Neural-network predictions for known or invented materials

compound	space group	case	method	remark	result
Ge3TeSe2	P3m1	Ge vacancy, in the growth that favours it most	ML-r2SCAN+rVV10 with HSE06 band edges	further charges may be stable	midgap formation energy -0.52 eV
CuBa2PO	P3	praseodymium-on-copper substitution, under the most favorable growth conditions for the defect	ML-r2SCAN with HSE06 band edges	further charges may be stable	midgap formation energy 3.42 eV
LiCdBS3	Cc	Li vacancy, in the growth that favours it most	ML-r2SCAN with HSE06 band edges	further charges may be stable	midgap formation energy 0.14 eV
cubic Sr3Y2N4	Pm-3m, #221	point defect H_i	an ML model of the study of a defect (r2SCAN+rVV10, against HSE06's band edges)	further charges may be stable	E_form (mid-gap Fermi level, growth conditions favoring the defect) -0.27 eV
triclinic C17H17N3	P-1, #2	point defect C_i, in the growth environment that most promotes this defect	ML-r2SCAN with HSE06 band edges	further charges may be stable	midgap formation energy 2.73 eV
orthorhombic SrZn2O3	Immm, #71	point defect Li_Sr, in the growth environment that most promotes this defect	ML-r2SCAN with HSE06 band edges	further charges may be stable	midgap formation energy 0.64 eV
monoclinic SrCuSbOSe2	P2_1/m, #11	point defect Mg_Cu, in the growth environment that most promotes this defect	ML-r2SCAN with HSE06 band edges	further charges may be stable	midgap formation energy 1.88 eV
orthorhombic V3PS6	Pmc2_1, #26	point defect Mo_V	an ML model of the study of a defect (r2SCAN+rVV10, against HSE06's band edges)	further charges may be stable	E_form (mid-gap Fermi level, growth conditions favoring the defect) 0.57 eV
SrGaTaO5	C2/c	La on Sr's site, in the growth that favours it most	ML-r2SCAN with HSE06 band edges	further charges may be stable	midgap formation energy -0.87 eV
monoclinic RbAu2F7	C2/c, #15	point defect Ba_Au, in the growth environment that most promotes this defect	ML-r2SCAN with HSE06 band edges	further charges may be stable	midgap formation energy 2.89 eV
Tb(IO3)3	P2/m	O vacancy, in the growth that favours it most	ML-r2SCAN with HSE06 band edges	further charges may be stable	midgap formation energy 1.32 eV
cubic Zn2Co3ReAsS7	P-43m, #215	point defect V_S, in the growth environment that most promotes this defect	ML-r2SCAN+rVV10 with HSE06 band edges	further charges may be stable	midgap formation energy 2.42 eV
orthorhombic Sr3SiS	Pnma, #62	point defect S_i, in the growth environment that most promotes this defect	ML-r2SCAN with HSE06 band edges	further charges may be stable	midgap formation energy 1.53 eV
monoclinic Al2Te5	C2/m, #12	point defect N_Te, in the growth environment that most promotes this defect	ML-r2SCAN+rVV10 with HSE06 band edges	further charges may be stable	midgap formation energy 1.94 eV
PtSnSe	Pca21	Cl on Se's site, in the growth that favours it most	ML-r2SCAN with HSE06 band edges	further charges may be stable	midgap formation energy 0.41 eV
cubic cobalt triarsenide	Im-3, #204	point defect Ge_As, in the growth environment that most promotes this defect	ML-r2SCAN with HSE06 band edges	further charges may be stable	midgap formation energy -0.37 eV